Machine-learning estimates for materials that may not exist.

[ML-r2SCAN+rVV10] Sn2Pd3RhLa2 (#156), (10-10)-oriented surface: work function φ = 3.83 eV